ML-r²SCAN predicts that O4ThZr (I41/amd) has a K_0 of 183 GPa.
ML-r2SCAN+rVV10 gives BaLaSe2 (P63/mmc) a K_0 of 56 GPa.
ML-r²SCAN predicts that Ga4Pd6Sn (P-6m2) has a K_0 of 146 GPa.
ML-r²SCAN predicts that NiP2RuY (I-4m2) has a K_0 of 165 GPa.